TiP$_{4}$ (titanium phosphide) [C2/c] / ML-DFT-r2SCAN / incompressibility K: 92 GPa
Zr$_{2}$UNb$_{6}$Pt$_{3}$ intermetallic [P4$_{2}$/mmc] / ML-DFT-r2SCAN / incompressibility K: 184 GPa
WFe$_{2}$Ru intermetallic [P4/mmm] / ML-DFT-r2SCAN / incompressibility K: 237 GPa
Y$_{2}$MgIr$_{3}$P$_{4}$ (yttrium magnesium iridium phosphide) [P-4m2] / ML-DFT-r2SCAN / incompressibility K: 157 GPa